Surrogate-model predictions

When Ibam V6Si5(110) on R-3m PtCoO2(11-20) is calculated with ML-predicted r²SCAN+rVV10, the work of separation is 3.3 J/m².

We ran ML-predicted r²SCAN+rVV10 on KLaTe$_{2}$ (01-12) (R-3m) grown on InP (111)A (F-43m) and found that its work of separation is 0.83 J/m².

When RbH (110) (Fm-3m) grown on ZnRh$_{2}$O$_{4}$ (110) (Fd-3m) is calculated with ML-predicted r²SCAN+rVV10, the work of separation is 1.99 J/m².

When Nb (110) (Im-3m) grown on CuInSe$_{2}$ (103) (I-42d) is calculated with ML-predicted r²SCAN+rVV10 (remark: this method failed a lab check: work of separation), the work of separation is 2.76 J/m².

When Zn (0001) (P6$_{3}$/mmc) grown on CsH (100) (Fm-3m) is calculated with ML-predicted r²SCAN+rVV10 (remark: this method failed a lab check: work of separation), the work of separation is 0.64 J/m².

When I4/mcm CoSn2(101) on P63/mmc Ta4AlC3(0001) is calculated with ML-predicted r²SCAN+rVV10, the work of separation is 3.18 J/m².

We ran ML-predicted r²SCAN+rVV10 on Sn(100) on Zr-ended ZrB2(0001) (aluminium diboride structure) (remark: this method has passed no lab check, and failed one on pairs that react) and found that its work of separation is 3.28 J/m².

When BN (0001) (P6$_{3}$/mmc) grown on SnS$_{2}$ (0001) (P-3m1) is calculated with ML-predicted r²SCAN+rVV10, the work of separation is 0.31 J/m².

We ran ML-predicted r²SCAN+rVV10 on Nb$_{5}$N$_{6}$ (10-12) (P6$_{3}$/mcm) grown on Ca$_{2}$GeO$_{4}$ (100) (Pnma) (remark: this method failed a lab check: work of separation) and found that its work of separation is 1.45 J/m².

When P-421c Pd4Se(001) on Pmc21 AlGaN2(100) [wurtzite (11-20)] is calculated with ML-predicted r²SCAN+rVV10 (remark: this method failed a lab check: work of separation), the work of separation is 2.61 J/m².

When P-4m2 AlInAs2(112) [zincblende (110)] on Pbcn Rh2S3(001) is calculated with ML-predicted r²SCAN+rVV10, the work of separation is 1.42 J/m².

We ran ML-predicted r²SCAN+rVV10 on TiTe$_{2}$ (0001) (P-3m1) grown on CdF$_{2}$ (111) (Fm-3m) (remark: this method failed a lab check: work of separation) and found that its work of separation is 0.38 J/m².